# Output of a DFT surrogate (not simulated directly)

formula  symmetry  case  functional  remark  result
K$_{2}$NaLiCd$_{6}$O$_{8}$  Cm  -  ML-r2SCAN+U  -  incompressibility 67 GPa
LiY$_{2}$O$_{2}$N  R3m  -  ML-r2SCAN+rVV10  -  hole effective mass 2.38 m_e
Ba$_{2}$NbPt$_{3}$Si$_{4}$  P$\bar{4}$m2  -  ML-DFT-r2SCAN  -  Drude plasma energy ħΩ_p 3.27 eV
ZrNCl monolayer/PdBi$_{2}$ interface  -  -  ML-r2SCAN+rVV10 with HSE06 band edges  this method failed a lab check  Φ$_{Bn}$ 0.14 eV
amorphous Sb10Si67Ti23  -  -  ML-r2SCAN+rVV10  a learned potential made the glass  ρ 4.30 g/cm3
WSe$_{2}$ monolayer/ZrSiS interface  -  -  ML-r2SCAN+rVV10  -  work of separation without relaxation 0.31 J m-2
ErAs on top of InAlAs$_{2}$(110)  -  -  ML-DFT-r2SCAN  -  specific interface energy γ$_{i}$ 0.73 J m-2
amorphous Hf53Y41Sr6 oxynitride with 26% N  -  -  ML-r2SCAN+rVV10  a learned potential made the glass  formation energy -3.21 eV per atom
La$_{2}$Ti$_{2}$O$_{7}$  Fd$\bar{3}$m  vacancy-mediated oxygen self-diffusion, ion charge: -2, path: the easiest  ML-HSE06 on a learned potential's paths  -  E$_{mig}$ 0.38 eV
Cs5AgBi2  R-3m  -  ML-r2SCAN+rVV10  -  formation energy -0.47 eV per atom
ScW$_{2}$N$_{5}$(0001) slab  R3m  -  ML-RPBE  -  ΔE_H (RPBE) -0.68 eV
GdYH$_{2}$Br$_{4}$  P$\bar{6}$m2  -  ML-r2SCAN+rVV10  without LO-TO splitting  highest phonon wavenumber at q = 0 (without LO–TO splitting) 1117 cm^-1
Ag$_{2}$NiGeS$_{4}$  P1  -  ML-DFT-r2SCAN  without LO-TO splitting  highest phonon wavenumber at q = 0 (without LO–TO splitting) 377 cm^-1
ZnTe(110) (F$\bar{4}$3m) on BiVO$_{4}$(010) (C2/c)  -  -  ML-r2SCAN+rVV10 with HSE06 band edges  -  valence band discontinuity ΔE$_{v}$ (positive if higher in ZnTe) 2.46 eV
TeS$_{2}$  C2  -  ML-r2SCAN+rVV10  -  mean κ$_{lat}$ at room temperature with no phonon–isotope scattering (r2SCAN phonon BTE) 2.22 W m-1 K-1
amorphous lanthanum-copper-carbon-hydrogen (21 at.% La, 16 at.% Cu, 18 at.% C and 45 at.% H, mass density 2.176 g cm⁻³)  -  -  ML-DFT-r2SCAN  a learned potential made the glass  static relative permittivity ε$_{r}$ 16.3